Machine-learning estimates, not calculations

When migration of the B interstitial in GeO2 (P42/mnm) (rutile, q = +1) is calculated with ML-predicted r2SCAN, the migration barrier is 1.46 eV.
When migration of the Sn interstitial in SiC (F-43m) (3C, q = 0) is calculated with estimated HSE06, the migration barrier is 2.26 eV.